Machine-learning estimates, not calculations

When Sn(101) [I4$_1$/amd] covered by NbAs(103) [I4$_1$md] is calculated with surrogate r2SCAN+rVV10, the ideal work of separation is 1.19 J/m².
When TiNiSn(110) [F-43m] covered by ZnSb$_2$O$_6$(101) [P4$_2$/mnm] is calculated with surrogate r2SCAN+rVV10, the ideal work of separation is 2.5 J/m².
We ran surrogate r2SCAN+rVV10 on Si$_2$N$_2$O(100) [Cmc2$_1$] covered by La$_4$Ti$_3$O$_{12}$(0001) [R-3] and found that its ideal work of separation is 1.09 J/m².
We ran surrogate r2SCAN+rVV10 on La(111) on B-ended NbB2(0001) (aluminium diboride structure) (remark: this method has passed no lab check, and failed one on pairs that react) and found that its ideal work of separation is 4.02 J/m².
We ran surrogate r2SCAN+rVV10 on Cu$_{15}$Si$_4$(100) [I-43d] covered by FeRh(100) [Pm-3m] and found that its ideal work of separation is 3.56 J/m².
We ran surrogate r2SCAN+rVV10 on Cu$_3$Al(100) [Pmmn] covered by TbHg(111) [Pm-3m] and found that its ideal work of separation is 2.35 J/m².
We ran surrogate r2SCAN+rVV10 on ScAl$_3$(100) [Pm-3m] covered by YSi$_2$(11-20) [P6/mmm] and found that its ideal work of separation is 1.7 J/m².
We ran surrogate r2SCAN+rVV10 on Co(111) [Fm-3m] covered by BaNb$_7$O$_9$(001) [P4/mmm] and found that its ideal work of separation is 1.65 J/m².
We ran surrogate r2SCAN+rVV10 on P4/mbm Ta3B2(100) on Pm-3m YPd3(110) and found that its ideal work of separation is 3.92 J/m².
When RbTmO$_2$(0001) [R-3m] covered by ZrH$_2$(101) [I4/mmm] is calculated with surrogate r2SCAN+rVV10 (remark: this method failed a lab check: work of separation), the ideal work of separation is 0.26 J/m².
We ran surrogate r2SCAN+rVV10 on TaO$_2$(100) [P4$_2$/mnm] covered by Pt(111) [Fm-3m] and found that its ideal work of separation is 2.41 J/m².
When I4/m Ti4O5(101) on Cmcm Ta3N5(001) is calculated with surrogate r2SCAN+rVV10 (remark: this method failed a lab check: work of separation), the ideal work of separation is 3.19 J/m².
When CuGaSe$_2$(110) [I-42d] covered by SiGe(110) [F-43m] is calculated with surrogate r2SCAN+rVV10, the ideal work of separation is 1.84 J/m².
When R-3m AgScO2(11-20) on P42/mnm MgH2(100) is calculated with surrogate r2SCAN+rVV10, the ideal work of separation is 1.07 J/m².
When AgMg(110) on top of Ti-terminated CaTiO$_3$(010) is calculated with surrogate r2SCAN+rVV10 (remark: this method failed a lab check: a work of adhesion's change between two substrates), the ideal work of separation is 1.24 J/m².
When R-3m KNdTe2(10-11) on P42/nmc ZrO2(100) is calculated with surrogate r2SCAN+rVV10, the ideal work of separation is 0.71 J/m².
When Ti$_4$O$_5$(001) [I4/m] covered by Ti$_5$Si$_4$(101) [P4$_1$2$_1$2] is calculated with surrogate r2SCAN+rVV10, the ideal work of separation is 2.45 J/m².
When Pnma Co2Si(100) on P4/mbm Nb3Si2(100) is calculated with surrogate r2SCAN+rVV10, the ideal work of separation is 6.07 J/m².
We ran surrogate r2SCAN+rVV10 on PtCoO$_2$(01-12) [R-3m] covered by ZrTe(10-11) [P-6m2] and found that its ideal work of separation is 2.87 J/m².
When CuInSe$_2$(110) [I-42d] covered by ZrRu(100) [Pm-3m] is calculated with surrogate r2SCAN+rVV10 (remark: this method failed a lab check: work of separation), the ideal work of separation is 2.56 J/m².
When Na(110) on top of BaF$_2$(111) is calculated with surrogate r2SCAN+rVV10 (remark: this method failed a lab check: a work of adhesion's change between two substrates), the ideal work of separation is 0.28 J/m².
When YbIn(110) [Pm-3m] covered by Nb$_3$Si$_2$(100) [P4/mbm] is calculated with surrogate r2SCAN+rVV10, the ideal work of separation is 2.49 J/m².
We ran surrogate r2SCAN+rVV10 on K(110) on top of Sc$_2$Si$_2$O$_7$(110) (remark: this method failed a lab check: a work of adhesion's change between two substrates) and found that its ideal work of separation is 0.51 J/m².
When Rb$_2$P$_3$(111) [Fmmm] covered by Cr$_3$C(001) [Pnma] is calculated with surrogate r2SCAN+rVV10 (remark: this method failed a lab check: work of separation), the ideal work of separation is 1.94 J/m².